A fitted model's guesses for known or invented materials (not first-principles results).

compound  symmetry  case  functional  remark  result
TlScU$_{2}$O$_{8}$  P2/c  -  ML-r²SCAN  -  formation energy -3.13 eV per atom
C$_{22}$H$_{40}$N$_{10}$O$_{8}$  P$\bar{1}$  -  ML-r²SCAN  -  mean lattice thermal conductivity with one isotope of each element at 300 K by the Boltzmann equation in r2SCAN 1.63 W/(m K)
Li3PuU2O9  P-31m  -  ML-r²SCAN+U  -  electron effective mass 10.7 electron masses
Pd$_{2}$NbZn (112) surface  I4/mmm  -  an ML model of the study of adsorption in HSE06+D4 (starting from r²SCAN's structures)  -  adsorption energy of H by HSE06+D4 -0.79 eV
Sm$_{2}$Cu(SeO$_{4}$)$_{2}$(TeO$_{3}$)$_{2}$  R$\bar{3}$m  -  ML-HSE06  -  electronic permittivity 3.33
La$_{6}$AgAl  I4/mmm  -  ML-r²SCAN  -  shear modulus 18.2 GPa
Sc$_{4}$Rh$_{3}$Ag  I4/mmm  -  ML-r²SCAN  -  shear modulus 43.7 GPa
LaAsTe  Cmmm  -  ML-r²SCAN+rVV10  -  plasma frequency 2.69 eV
Ge$_{2}$HgTiPt$_{4}$  P$\bar{4}$2m  -  ML-HSEsol  -  formation energy -0.53 eV per atom
bcc Ta  -  dilute Rh impurity  ML-r²SCAN  -  heat of solution from its element -1.49 eV
Ta$_{3}$RhGe$_{2}$C  P3m1  -  ML-r²SCAN  -  estimated band gap 0.00 eV
junction between β-Al$_{1.25}$In$_{0.25}$Ga$_{0.5}$O$_{3}$ and β-(Al$_{x}$Ga$_{1-x}$)$_{2}$O$_{3}$ (x = 0.25) on a (010) β-Al$_{0.75}$Ga$_{1.25}$O$_{3}$ substrate  -  -  an ML model of a dielectric-dependent hybrid + spin-orbit coupling  this method failed a lab check  electron barrier from the first layer into the second -0.23 eV